Hf3SnC [Pm-3m], neutral C vacancy, C-rich; ML-r2SCAN meta-GGA; energy of formation 1.70 eV